Task: estimate the ML-r2SCAN+rVV10 with HSE06 band edges result for Pm-3m YB6(111) on P42/nmc ZrO2(101), fit 3 (remark: this method failed a lab check).
Answer: p-SBH 4.39 eV

Task: estimate the ML-r2SCAN+rVV10 with HSE06 band edges result for a hexagonal Ti₂AlN(0001)/orthorhombic ScAlN₂(100) [wurtzite (11-20)] stack (remark: this method failed a lab check).
Answer: p-SBH 2.92 eV

Q: What does ML-r2SCAN+rVV10 with HSE06 band edges give for a hexagonal Nb₅N₆(101̄0)/tetragonal CuInTe₂(110) stack, fit 2 (remark: this method failed a lab check)?
A: The p-SBH is 0.54 eV.

Task: estimate the ML-r2SCAN+rVV10 with HSE06 band edges result for Fm-3m Au(111) on P-62m SrP(10-10) (remark: this method failed a lab check).
Answer: p-SBH 0.52 eV

Q: What does ML-r2SCAN+rVV10 with HSE06 band edges give for a tetragonal TiAl₃(001)/tetragonal Ca₄Bi₂O(001) stack (remark: this method failed a lab check)?
A: The p-SBH is 0.55 eV.

Task: estimate the ML-r2SCAN+rVV10 with HSE06 band edges result for a cubic LaSb(100)/tetragonal AgIn₅Se₈(001) stack (remark: this method failed a lab check).
Answer: p-SBH 1.27 eV

Task: estimate the ML-r2SCAN+rVV10 with HSE06 band edges result for a hexagonal TaSi₂(101̄0)/rhombohedral GeSb₂Te₄(0001) stack (remark: this method failed a lab check).
Answer: p-SBH 0.25 eV

Q: What does ML-r2SCAN+rVV10 with HSE06 band edges give for a tetragonal TiAlN₂(001) [rock salt (100)]/trigonal La₂O₂S(0001) stack (remark: this method failed a lab check)?
A: The p-SBH is 3.74 eV.

Task: estimate the ML-r2SCAN+rVV10 with HSE06 band edges result for a cubic Ag(111)/orthorhombic Ca₂Sn(100) stack (remark: this method failed a lab check).
Answer: p-SBH 0.04 eV

Q: What does ML-r2SCAN+rVV10 with HSE06 band edges give for a hexagonal VB₂(101̄1)/cubic Si(111) stack (remark: this method failed a lab check)?
A: The p-SBH is 0.63 eV.

Task: estimate the ML-r2SCAN+rVV10 with HSE06 band edges result for C2/c Cu6Sn5(110) on P63mc AlN(11-20), fit 2 (remark: this method failed a lab check).
Answer: p-SBH 2.89 eV

Task: estimate the ML-r2SCAN+rVV10 with HSE06 band edges result for Pnma Ru4Si3(010) on P63mc MgTe(11-20) (remark: this method failed a lab check).
Answer: p-SBH 1.69 eV